Machine-learning estimates for materials that may not exist (not calculations):

Calculations on amorphous Sc0.6Si0.4O1.7 in contact with 1L-WSe2 with ML-r2SCAN with hybrid band edges (remark: a learned potential made the glass; this method failed a lab check) yield a conduction-edge offset (Sc0.6Si0.4O1.7 minus WSe2) of 1.85 eV. With ML-r2SCAN with hybrid band edges, we obtain for amorphous Al0.6In0.4O1.5 in contact with 1L-WSe2 (remark: a learned potential made the glass; this method failed a lab check) a conduction-edge offset (Al0.6In0.4O1.5 minus WSe2) of -0.41 eV. Calculations on amorphous Nd2Zr2O7 in contact with 1L-MoS2 with ML-r2SCAN with hybrid band edges (remark: a learned potential made the glass; this method failed a lab check; 4f levels left out) yield a conduction-edge offset (Nd2Zr2O7 minus MoS2) of 3.16 eV. Calculations on amorphous Sc0.6Nd0.4O1.5 in contact with GaN with ML-r2SCAN with hybrid band edges (remark: a learned potential made the glass; this method failed a lab check; 4f levels left out) yield a conduction-edge offset (Sc0.6Nd0.4O1.5 minus GaN) of 1.61 eV. Calculations on amorphous Ta0.7Y0.3O2.2 in contact with InP with ML-r2SCAN with hybrid band edges (remark: a learned potential made the glass; this method failed a lab check) yield a conduction-edge offset (Ta0.7Y0.3O2.2 minus InP) of 2.13 eV. Calculations on amorphous C0.9Er0.1O1.67N0.19 in contact with GaN with ML-r2SCAN with hybrid band edges (remark: a learned potential made the glass; this method failed a lab check; 4f levels left out) yield a conduction-edge offset (C0.9Er0.1O1.67N0.19 minus GaN) of 3.00 eV. With ML-r2SCAN with hybrid band edges, we obtain for amorphous Ca0.6Zr0.4O1.03N0.44 in contact with 4H-SiC (remark: a learned potential made the glass; this method failed a lab check) a conduction-edge offset (Ca0.6Zr0.4O1.03N0.44 minus 4H-SiC) of -0.20 eV. Calculations on amorphous Ga0.7Hf0.3O1.65 in contact with InGaAs2 with ML-r2SCAN with hybrid band edges (remark: a learned potential made the glass; this method failed a lab check) yield a conduction-edge offset (Ga0.7Hf0.3O1.65 minus InGaAs2) of 1.46 eV. Calculations on amorphous B0.5P0.5O0.91N0.39 in contact with GaN with ML-r2SCAN with hybrid band edges (remark: a learned potential made the glass; this method failed a lab check) yield a conduction-edge offset (B0.5P0.5O0.91N0.39 minus GaN) of 4.28 eV. Calculations on amorphous Ta0.5La0.5O1.71N0.19 on InSb with ML-r2SCAN with hybrid band edges (remark: a learned potential made the glass; this method failed a lab check) yield a conduction-edge offset (Ta0.5La0.5O1.71N0.19 minus InSb) of 2.84 eV. Calculations on amorphous Zr0.9Al0.1O1.95 on monolayer MoSe2 with ML-r2SCAN with hybrid band edges (remark: a learned potential made the glass; this method failed a lab check) yield a conduction-edge offset (Zr0.9Al0.1O1.95 minus MoSe2) of 1.49 eV. With ML-r2SCAN with hybrid band edges, we obtain for amorphous Al0.9Hf0.1O1.55 in contact with Ge (remark: a learned potential made the glass; this method failed a lab check) a conduction-edge offset (Al0.9Hf0.1O1.55 minus Ge) of 2.87 eV. With ML-r2SCAN with hybrid band edges, we obtain for amorphous Zr0.9Si0.1O1.71N0.19 on InGaAs2 (remark: a learned potential made the glass; this method failed a lab check) a conduction-edge offset (Zr0.9Si0.1O1.71N0.19 minus InGaAs2) of 2.24 eV. With ML-r2SCAN with hybrid band edges, we obtain for amorphous BLaO3 in contact with GaSb (remark: a learned potential made the glass; this method failed a lab check) a conduction-edge offset (BLaO3 minus GaSb) of 2.95 eV. With ML-r2SCAN with hybrid band edges, we obtain for amorphous Hf0.8Sc0.2O1.9 in contact with 1L-MoSe2 (remark: a learned potential made the glass; this method failed a lab check) a conduction-edge offset (Hf0.8Sc0.2O1.9 minus MoSe2) of 2.01 eV. Calculations on amorphous B0.6Hf0.4O1.7 on 4H-SiC with ML-r2SCAN with hybrid band edges (remark: a learned potential made the glass; this method failed a lab check) yield a conduction-edge offset (B0.6Hf0.4O1.7 minus 4H-SiC) of 1.82 eV. Calculations on amorphous La0.7Mg0.3O0.82N0.35 in contact with 1L-WS2 with ML-r2SCAN with hybrid band edges (remark: a learned potential made the glass; this method failed a lab check) yield a conduction-edge offset (La0.7Mg0.3O0.82N0.35 minus WS2) of 2.16 eV. With ML-r2SCAN with hybrid band edges, we obtain for amorphous B0.9Al0.1O1.5 in contact with Si (remark: a learned potential made the glass; this method failed a lab check) a conduction-edge offset (B0.9Al0.1O1.5 minus Si) of 3.53 eV. Calculations on amorphous Ti0.9Pr0.1O1.95 on 4H-SiC with ML-r2SCAN with hybrid band edges (remark: a learned potential made the glass; this method failed a lab check; 4f levels left out) yield a conduction-edge offset (Ti0.9Pr0.1O1.95 minus 4H-SiC) of -0.41 eV. Calculations on amorphous BaCaO2 in contact with GaN with ML-r2SCAN with hybrid band edges (remark: a learned potential made the glass; this method failed a lab check) yield a conduction-edge offset (BaCaO2 minus GaN) of 0.94 eV. With ML-r2SCAN with hybrid band edges, we obtain for amorphous Ge1O1.71N0.19 on Si (remark: a learned potential made the glass; this method failed a lab check) a conduction-edge offset (Ge1O1.71N0.19 minus Si) of 0.45 eV. Calculations on amorphous Er0.7Zn0.3O1.35 in contact with SiGe3 with ML-r2SCAN with hybrid band edges (remark: a learned potential made the glass; this method failed a lab check; 4f levels left out) yield a conduction-edge offset (Er0.7Zn0.3O1.35 minus SiGe3) of 1.68 eV. Calculations on amorphous Dy0.8Hf0.2O1.6 in contact with 1L-WS2 with ML-r2SCAN with hybrid band edges (remark: a learned potential made the glass; this method failed a lab check; 4f levels left out) yield a conduction-edge offset (Dy0.8Hf0.2O1.6 minus WS2) of 2.97 eV. Calculations on amorphous NdTaO4 in contact with GaN with ML-r2SCAN with hybrid band edges (remark: a learned potential made the glass; this method failed a lab check; 4f levels left out) yield a conduction-edge offset (NdTaO4 minus GaN) of 1.66 eV. With ML-r2SCAN with hybrid band edges, we obtain for amorphous Ta0.6Sc0.4O2.1 in contact with InAs (remark: a learned potential made the glass; this method failed a lab check) a conduction-edge offset (Ta0.6Sc0.4O2.1 minus InAs) of 2.95 eV. With ML-r2SCAN with hybrid band edges, we obtain for amorphous Ti0.6Ga0.4O1.8 on 4H-SiC (remark: a learned potential made the glass; this method failed a lab check) a conduction-edge offset (Ti0.6Ga0.4O1.8 minus 4H-SiC) of -0.07 eV. Calculations on amorphous Sn0.8B0.2O1.9 on monolayer MoSe2 with ML-r2SCAN with hybrid band edges (remark: a learned potential made the glass; this method failed a lab check) yield a conduction-edge offset (Sn0.8B0.2O1.9 minus MoSe2) of -1.50 eV. With ML-r2SCAN with hybrid band edges, we obtain for amorphous Al0.7Zr0.3O1.2N0.3 in contact with GaN (remark: a learned potential made the glass; this method failed a lab check) a conduction-edge offset (Al0.7Zr0.3O1.2N0.3 minus GaN) of 1.70 eV. Calculations on amorphous Ge0.6Mg0.4O1.6 in contact with 1L-MoTe2 with ML-r2SCAN with hybrid band edges (remark: a learned potential made the glass; this method failed a lab check) yield a conduction-edge offset (Ge0.6Mg0.4O1.6 minus MoTe2) of 0.68 eV. Calculations on amorphous Al2Ti2O7 in contact with Si with ML-r2SCAN with hybrid band edges (remark: a learned potential made the glass; this method failed a lab check) yield a conduction-edge offset (Al2Ti2O7 minus Si) of 0.43 eV. With ML-r2SCAN with hybrid band edges, we obtain for amorphous HfSnO4 on monolayer WS2 (remark: a learned potential made the glass; this method failed a lab check) a conduction-edge offset (HfSnO4 minus WS2) of -0.22 eV. Calculations on amorphous Nb0.8Ti0.2O2.06N0.23 in contact with GaN with ML-r2SCAN with hybrid band edges (remark: a learned potential made the glass; this method failed a lab check) yield a conduction-edge offset (Nb0.8Ti0.2O2.06N0.23 minus GaN) of 0.55 eV.